Rough figures, taken from calculations and perturbed at random

## Si-I, nitrogen atom occupying a silicon site next to selenium in place of one silicon atom
approximate HSE06 results
binding energy (positive if they attract) (Fermi level at mid-gap): 2.33 eV

## hexagonal La2O3, substitutional Si on the La site in the first coordination shell of Sr on the La sublattice
approximate HSE06 results
remark: the host may rearrange around Si_La–Sr_La(+2)
+2/+1 thermodynamic level below the CBM: 4.3 eV

## α-Al2O3, La on Al's site next to a vacancy of O
approximate HSE06 results
binding energy of the pair in charge state -2: 1.88 eV

## 3C-SiC in F-43m, extra, interstitial hydrogen atom beside a missing carbon atom
approximate HSE06 results
binding energy (positive if they attract) (between neutral defects): 2.92 eV

## HfZrO4 in Pc, empty O lattice site in the first coordination shell of Ga at a site normally held by Hf, an ordered alloy
approximate HSE06 results
charge transition level (+1/-1) below the conduction band minimum: 1.81 eV

## HfO2 in Pca21, H atom at an interstitial site beside a Ti atom occupying a Hf site
approximate HSE06 results
remark: some electrons of Ti_Hf–H_i(-6) may be the host's own; Ti_Hf–H_i(-6) may not be converged
ε(-3/-6) measured down from the conduction band edge: 0.59 eV

## wurtzite GaN, interstitially diffusing Zr in the +2 charge state
approximate r2SCAN results
kinetic barrier to long-range diffusion (within the (0 0 1) plane): 2.02 eV

## monoclinic ZrO2, missing O atom beside Sc substituting for Zr
approximate HSE06 results
binding energy (positive if they attract) (Sc_Zr(-1) + v_O(+1) → Sc_Zr–v_O(0)): 0.46 eV

## GaAs in F-43m, migration of interstitial Ru, zinc-blende, charge 0, unpaired electrons: 2
approximate r2SCAN results
remark: The search reached its limit of time before it had tried every likely hop, so a lower path is likelier than usual
migration barrier (in all three dimensions): 0.84 eV

## zinc-blende GaP, 0 state of Pd in interstitial configuration
approximate r2SCAN results
rate-limiting migration barrier (in all three dimensions): 0.67 eV

## sinoite (Si2N2O), vacancy on the N sublattice paired with the H_i defect at nearest-neighbour distance
approximate HSE06 results
remark: v_N–H_i(+4) may not be converged; v_N–H_i can rearrange into a lower defect; at or just beyond a band edge in HSE06
ε(+4/+2) above the valence band maximum: 0.15 eV

## zinc-blende CdTe, substitutional As on the Te sublattice paired with the Cd vacancy
approximate HSE06 results
remark: the host may rearrange around As_Te–v_Cd(-1); As_Te–v_Cd can rearrange into a lower defect
ε(-1/-2) − E_V: 1.38 eV

## zincite (ZnO), complex of Cl replacing an O atom and a Zn vacancy
approximate HSE06 results
0/-1 level, VBM-referenced: 0.87 eV

## cubic BN, S-on-N substitution immediately neighbouring the Mg_B substitutional defect
approximate HSE06 results
binding energy at E_F = mid-gap: 0.02 eV

## In2O3 in Ia-3, +6 state of mobile interstitial W, bixbyite
approximate r2SCAN results
remark: r2SCAN's barrier changed by -1.14 eV from the smaller supercell to the larger, so it may not be converged in the cell's size; In r2SCAN a form with the displaced host atom further from the guest, or the host further rearranged, lies up to 1.2 eV below the lowest compact form
migration barrier (in all three dimensions): 2.08 eV

## rhombohedral LaAlO3, Mg_Al-H_i pair
approximate HSE06 results
binding energy for Mg_Al(-1) + H_i(+1) → Mg_Al–H_i(0): 0.5 eV

## wurtzite BeO, Ag_int^+1
approximate r2SCAN results
remark: In r2SCAN a form with the displaced host atom further from the guest, or the host further rearranged, lies up to 0.2 eV below the lowest compact form
energy barrier for diffusion (excluding formation) (within the (0 0 1) plane): 0.82 eV

## β-Ga2O3, C on O's site next to Fe on Ga's site
approximate HSE06 results
binding energy (positive if they attract) (C_O(-1) + Fe_Ga(0) → C_O–Fe_Ga(-1)): -0.61 eV

## 2H-MoS2, complex of a Cl atom occupying a S site and Ti at a Mo site
approximate HSE06 results
location of ε(0/-1) above the valence band edge: 0.06 eV

## diamond, Si-on-C substitution and the Si-on-C substitution side by side
approximate HSE06 results
equilibrium binding energy at the conduction band's bottom: -2.65 eV

## hafnon (HfSiO4), Ti on Hf's site next to interstitial H
approximate HSE06 results
charge-neutral pair binding energy: 3.3 eV

## rutile SnO2, Nb replacing a Sn atom paired with the Sn vacancy
approximate HSE06 results
remark: Nb_Sn–v_Sn(+1) can rearrange into a lower defect; the host may rearrange around Nb_Sn–v_Sn(+1); the host may rearrange around Nb_Sn–v_Sn(0); Nb_Sn–v_Sn can rearrange into a lower defect
E_C − ε(+1/0): 1.63 eV

## β-Si3N4, Ge_Si-Mg_Si pair
approximate HSE06 results
binding energy of the neutral pair: -0.16 eV

## Y3Al5O12, Cl on the O site paired with a O vacancy in charge state +3, garnet
approximate r2SCAN results
energy barrier for diffusion (excluding formation) (in all three dimensions): 2.25 eV